Crystal; Symmetry; Functional; Remark; Result
TaCrO4; Pmmn; ML-r2SCAN+U; -; energy of formation -2.84 eV per atom
crystalline Pt3Ba–a-Al2O3 interface, with 7 interfacial O atoms per nm²; -; ML-r2SCAN; a learned potential made the glass; unrelaxed work of separation 2.11 J/m²
Ga2Al2HfO8; C2/m, No. 12; ML-r2SCAN; without LO-TO splitting; top optical phonon 838 cm⁻¹
amorphous P77Ga20Ge3 oxide; -; ML-r2SCAN+rVV10; a learned potential made the glass; Young's modulus 54 GPa